Surrogate-model predictions

| Crystal | Space group | Method | Valence-band hole effective mass [m_e] |
|---|---|---|---|
| Rb<sub>5</sub>LiAs<sub>2</sub> | P6<sub>3</sub>/mmc | ML-r²SCAN+rVV10 | 4 |